Estimated by a model fitted to DFT

According to ML-r²SCAN+rVV10, PaIr3(100) (Pm-3m) covered by LiPb(10-11) (R-3m) has a separation work of 2.95 J/m2.
According to ML-r²SCAN+rVV10, Pm-3m ScAl3(110) on Fm-3m NbN(100) has a separation work of 1.92 J/m2.
According to ML-r²SCAN+rVV10, PdP2O6(210) (Pmna) covered by La2O2S(01-11) (P-3m1) has a separation work of 1.7 J/m2.
At the ML-r²SCAN+rVV10 level, Mg(0001) (P6_3/mmc) covered by ZrIr3(111) (Pm-3m) shows a separation work of 3.01 J/m2.
At the ML-r²SCAN+rVV10 level, Im-3m Li(100) on P4/mmm FePt(101) shows a separation work of 2.62 J/m2.
According to ML-r²SCAN+rVV10, MgO2H2(0001) (P-3m1) covered by Ag3Sn(100) (Pmmn) (remark: this method failed a lab check: work of separation) has a separation work of 0.37 J/m2.
According to ML-r²SCAN+rVV10, TaB2(0001) (P6/mmm) covered by TiTe2(0001) (P-3m1) has a separation work of 1.66 J/m2.
At the ML-r²SCAN+rVV10 level, HfS3(001) (P2_1/m) covered by Mo2N(100) (I4_1/amd) (remark: this method failed a lab check: work of separation) shows a separation work of 1.57 J/m2.
According to ML-r²SCAN+rVV10, I4/m Zr5Te4(100) on Cmcm NiB(110) has a separation work of 2.72 J/m2.
According to ML-r²SCAN+rVV10, Pm-3m YB6(110) on F-43m LiAlSi(100) (remark: this method failed a lab check: work of separation) has a separation work of 2.3 J/m2.
According to ML-r²SCAN+rVV10, Lu(0001) (P6_3/mmc) covered by PdTe2(0001) (P-3m1) has a separation work of 2.58 J/m2.
At the ML-r²SCAN+rVV10 level, R-3m Bi(01-12) on Pnma Ca2Ge(100) (remark: this method failed a lab check: work of separation) shows a separation work of 1.04 J/m2.
According to ML-r²SCAN+rVV10, GaF3(01-12) (R-3c) covered by BaSb2O6(10-11) (P-31m) has a separation work of 0.89 J/m2.
At the ML-r²SCAN+rVV10 level, ScAl3(111) (Pm-3m) covered by Dy(0001) (P6_3/mmc) shows a separation work of 2.35 J/m2.
At the ML-r²SCAN+rVV10 level, a Ca(001) coating on ZrSi(210) (remark: this method has passed no lab check, and failed one on pairs that react) shows an ideal work of separation (W_sep) of 1.69 J/m2.
At the ML-r²SCAN+rVV10 level, Ti3AlN(111) (Pm-3m) covered by YAg(111) (Pm-3m) shows a separation work of 2.65 J/m2.